Q: What does ML-r2SCAN with HSE06's shift give for amorphous AlSiScOxNy (Al:Si:Sc = 77:20:3, O:N = 35:65) (remark: a learned potential made the glass; this method failed a lab check)?
A: The estimated optical band gap E_g from the Tauc plot is 4.36 eV.

Task: estimate the ML-r2SCAN+U result for PrMg2AlCo2O8 in Cmc21.
Answer: hole effective mass m_h* 6.4 m_e

Task: estimate the ML-r2SCAN result for cubic In2LaSr in #225.
Answer: bulk modulus K 39.9 GPa

Q: What does ML-r2SCAN give for tetragonal Pd2SF2 in #141?
A: The bulk modulus K is 50.6 GPa.

Q: What does ML-r2SCAN with HSE06's shift give for amorphous Ge0.58Ti0.42O2 (remark: a learned potential made the glass; this method failed a lab check)?
A: The estimated optical band gap E_g from the Tauc plot is 4.58 eV.

Task: estimate the ML-DD-RSH-CAM result for a Se vacancy in tetragonal PdSe2 in #142 (remark: further charges may be stable).
Answer: acceptor ionization energy (0/1-) 0.75 eV

Task: estimate the ML-r2SCAN+rVV10 result for triclinic UV2O10Se in #2.
Answer: shear elastic modulus 25.0 GPa

Task: estimate the ML-r2SCAN+D3 result for amorphous As0.19Sb0.19Se0.62 (remark: a learned potential made the glass).
Answer: per-atom formation energy -0.09 eV/atom

Task: estimate the ML-r2SCAN with HSE06's shift result for amorphous Zr0.57Al0.43O1.785 (remark: a learned potential made the glass; this method failed a lab check).
Answer: estimated optical band gap E_g from the Tauc plot 5.31 eV

Task: estimate the ML-r2SCAN result for monoclinic AlBiCa2O6 in #14.
Answer: ε_∞ 4.42

Task: estimate the ML-r2SCAN result for monoclinic Zr4CSe5 in #12.
Answer: estimated E_gap 0.00 eV

Q: What does ML-r2SCAN give for tetragonal Nb2TaO6 in #136?
A: The shear elastic modulus is 104 GPa.